Calculated results with some random noise added

When F occupying one O site adjacent to the Hf vacancy in polar orthorhombic HfO2 is calculated with approximate HSE06 (remark: F_O–v_Hf(-5) may not be converged; F_O–v_Hf can rearrange into a lower defect), the -3/-5 transition level relative to the CBM (downward) is 0.24 eV.